Estimates, from a fitted model

Columns: ML-estimated lattice constant a [Å]; ML-estimated formation enthalpy [eV/atom]; ML-estimated Debye θ [kelvin]
W₃Ni₁.₉Ba₀.₁N (P4₁32) = 7.88 -0.18 384
Ti0.8V1.2In (I4/mmm) = 4.134 -0.14 381
Mg₄Te₀.₉₉B₀.₀₁P₁₃Ru₂ (P6₃/mmc) = 7.36 -0.56 469
Au(SnCo)₂ (P4/nmm) = 4.527 -0.10 287
Ce3Mn3Ga2Si (P-62m) = 7.34 -0.54 252
InCo₂Nb (Fm-3m) = 6.218 -0.17 358
Ba2H3Cl (P-3m1) = 4.403 -1.21 246
spinel FeCo₂S₄ = 9.31 -0.54 412